Q: What does ML-r2SCAN+rVV10 give for SnNiTe3 (space group P3)?
A: The lowest plasma frequency is 1.61 eV.